Estimates, from a fitted model

For each compound: ML-estimated energy gap [eV]; ML-estimated ε_0; ML-estimated thermal conductivity [W/(m K)]
Cu1.81Ni0.19O = 2.4, 7.8, 3.69
Cs6DyCrO6 = 2.3, 10.8, 0.70
RuGe2 = 0.36, 43.3, 6.1
La0.02Tb1.98TeO2 = 2.2, 19.8, 3.83
Rb3AsS4 [No. 121] = 3.0, 7.2, 0.97
GaAs0.84Bi0.16 = 0.57, 15.7, 6.0
Ba0.9Sn0.1Er2Te4 = 1.3, 15.7, 0.88
N2SiTeO6 [No. 34] = 4.1, 6.0, 2.52
PbTe0.55Se0.35S0.09I0.01 = 0.32, 318, 0.99
C5Ag0.12H2.88O4 = 2.5, 3.84, 3.14
K1.98Cu0.02PtI6 = 1.3, 8.3, 0.64
K2Sn3O4 = 2.2, 11.1, 2.42
Ce2Si12P7 = 0.77, 18.5, 5.2
Rb2Zn0.6Ba1.4S3 = 3.5, 10.4, 0.71
Sr6Al4B14O33 = 5.6, 7.7, 2.96
In3W2I9O33 = 3.8, 14.8, 1.14